# Properties predicted by machine learning (not calculations)

Q: What does ML-DFT (r2SCAN) give for Mo2NiPb2Re4Ti3 (R3m)?
A: The phonon free energy Fph(100 K) is 28.7 meV/atom.

Q: What does ML-DFT (r2SCAN) give for AgAs2CsMo2O12 (Pnna)?
A: The phonon free energy Fph(100 K) is 67.5 meV/atom.

Task: estimate the ML-r2SCAN+U result for O10Sr4Ti3 (Cmm2).
Answer: phonon free energy Fph(100 K) 56.2 meV/atom

Task: estimate the ML-DFT (r2SCAN) result for Y2O2I3 (C2/c).
Answer: phonon free energy Fph(100 K) 29.7 meV/atom